Estimated by a model fitted to DFT

film of Mo2N(100) on As2S3(010) by ML-r2SCAN+rVV10 (remark: this method failed a lab check: work of separation) -> work of interfacial separation 1.52 J/m^2
film of FeCo(110) on Bi2Al4O9(010) by ML-r2SCAN+rVV10 (remark: this method failed a lab check: work of separation) -> work of interfacial separation 0.56 J/m^2
Cd(0001) on WSi-ended W5Si3(110) (W5Si3 structure) by ML-r2SCAN+rVV10 (remark: this method has passed no lab check, and failed one on pairs that react) -> work of separation (WoS) 2.34 J/m^2
film of SnO(001) on ZnAl2Se4(100) by ML-r2SCAN+rVV10 -> work of interfacial separation 0.24 J/m^2
Fm-3m Pt(100) on P4/nmm LaOF(101) by ML-r2SCAN+rVV10 (remark: this method failed a lab check: work of separation) -> work of interfacial separation 1.29 J/m^2
film of InGaP2(100) [zincblende (110)] on Sr2Nb2O7(010) by ML-r2SCAN+rVV10 -> work of interfacial separation 0.85 J/m^2
film of YSb(100) on LuS(100) by ML-r2SCAN+rVV10 -> work of interfacial separation 0.78 J/m^2
film of Ru5Si3(010) on Hf3Ge(110) by ML-r2SCAN+rVV10 -> work of interfacial separation 5.28 J/m^2
R-3c Fe2O3(01-12) on I41/amd SrCu2O2(100) by ML-r2SCAN+rVV10 -> work of interfacial separation 1.67 J/m^2
Pm-3m Ti3AlN(100) on Fm-3m Rb2O(111) by ML-r2SCAN+rVV10 (remark: this method failed a lab check: work of separation) -> work of interfacial separation 0.43 J/m^2
P63/mmc Be(10-11) on I4/mmm Nd2O2Te(103) by ML-r2SCAN+rVV10 (remark: this method failed a lab check: work of separation) -> work of interfacial separation 1.28 J/m^2
P63/mmc Ti2InN(0001) on P2/c YTaO4(001) by ML-r2SCAN+rVV10 (remark: this method failed a lab check: work of separation) -> work of interfacial separation 2.59 J/m^2